A fitted model's guesses (not first-principles results)

formula & symmetry & system & theory & ΔE_f [eV] \\
\hline
Co3Se4 & I-43d, no. 220 & neutral Se vacancy (VSe), in the selenium-rich limit & ML-DFT (r2SCAN) & 2.3 \\
C9H6O7Sr & P-1, no. 2 & neutral O vacancy (VO), in the oxygen-rich limit & ML-r2SCAN+rVV10 & 3.5 \\